* Ba2Cu3NdO6 [#123]: ML-r²SCAN compression modulus 107 GPa
* LaInPd5ThS8 [Pmm2]: ML-PBEsol compression modulus 104 GPa
* IrLi6Te2 [#65]: ML-r2SCAN+D4 compression modulus 34.6 GPa
* Al3HO5 [#15]: ML-r²SCAN compression modulus 211 GPa